ML estimates for known or invented materials (not calculations):

ML-HSE06 run on Hg4Sr3BaO8 (space group P21) finished: electronic contribution to the dielectric constant = 3.77
ML-r2SCAN and r2SCAN+rVV10 run on Tm2SrS4 (space group Pnma) finished: electronic contribution to the dielectric constant = 5.47
ML-r2SCAN run on C19H17N (space group P21) finished: electronic contribution to the dielectric constant = 2.97
ML-r2SCAN run on Al3P3N8 (space group P4332) finished: clamped-ion permittivity ε∞ computed with the r2SCAN functional = 4.79
ML-r2SCAN and r2SCAN+rVV10 run on BiSI (space group Pnma) finished: electronic contribution to the dielectric constant = 8.7
ML-HSE06 run on Ba2Ra3H10 (space group C2/m) finished: electronic contribution to the dielectric constant = 3.93
ML-HSE06 run on BeZnSi2N4 (space group I-4) finished: electronic contribution to the dielectric constant = 4.49
ML-r2SCAN+U and HSE06 run on LuFeCa3O6 (space group R-3c) finished: electronic contribution to the dielectric constant = 3.90